According to ML-r2SCAN, a (1 1 0)-oriented surface of tetragonal gallium tin telluride (Ga<sub>2</sub>SnTe) (space group I-42d) has a ΔE_CO* (r2SCAN) of -0.36 eV.